# ML estimates (not simulated directly)

As2MgSn (space group I-42d), v_As
functional: ML-HSE
remark: further charges may be stable
ε(0/+1) − Ev: 0.5 eV

RuCuPdPt (space group P4mm)
functional: ML-r²SCAN
bulk modulus: 224 GPa